ML-r2SCAN gives an Y4Zn2O(001) slab (space group I4/mmm, tetragonal) a surface energy of 0.9 J/m2.

ML-HSE06+SOC predicts that the AlAs/Al0.25Ga0.75As0.75Sb0.25 interface on a (001) GaAs substrate (remark: this method failed a lab check) has an electron barrier from the first layer into the second of 0.2 eV.

ML-r2SCAN+rVV10 gives monolayer TiS3 on Td-MoTe2 a unrelaxed work of separation of 0.3 J/m².

ML-LDA predicts that Sc18Nb5Ni3Bi10 (space group I4/m, tetragonal) has a formation energy of -0.5 eV/atom.

ML-r2SCAN with HSE06's shift predicts that 65.2SiO2-27.8BaO-7Sc2O3 glass (mol%) (remark: a learned potential made the glass; this method failed a lab check) has an estimated Tauc gap of 6.3 eV.

ML-r2SCAN+rVV10 gives RhCoSb2 (space group P21/m) a formation energy of -0.3 eV/atom.

ML-r2SCAN+rVV10 predicts that an Y6P2Se3S(101) slab (space group C2/m, monoclinic) has a surface energy of 0.9 J/m2.

ML-r2SCAN predicts that a Sr2Pt(111) slab (space group Fm-3m, cubic) has a work function of 2.3 eV.

an ML model of the study of adsorption in HSE06 (starting from r2SCAN's structures) predicts that the (10-12) surface of TbNbTeO6 (space group P-31c) has an adsorption energy of CO by HSE06 of -0.4 eV.

ML-r2SCAN+U gives SrCa7Ni6Sn2O20 (space group P1) an estimated band gap of 0.1 eV.

ML-r2SCAN gives a Ba3PbO5(101) slab (space group Pnma, orthorhombic) a surface energy of 0.6 J/m2.

ML-r2SCAN predicts that a single Al ↔ Ru site swap in Ru9Al3B8 (space group P-62m, hexagonal) (charge: 0) has an energy to exchange two nearby atoms of 2.3 eV.

ML-r2SCANh gives ScAuO3 (space group P21/c, monoclinic) a static dielectric constant of 16.

an ML model of the study of a defect (r2SCAN+rVV10, against HSE06's band edges) predicts that an interstitial oxygen atom in K2ZrZn2SnS7 (space group C2/m, monoclinic) (remark: further charges may be stable) has a defect's formation energy in mid-gap, under the growth that favours it of 1.6 eV.

ML-r2SCAN+rVV10 gives Fm-3m NiSi2(110) on Pa-3 MgTe2(110) (remark: this method failed a lab check) a work of separation of 0.9 J/m².

ML-RPBE gives the (001) surface of Gd9Ga12Co4Ir2 (space group Pm) an adsorption energy of CH3 by RPBE of 0.5 eV.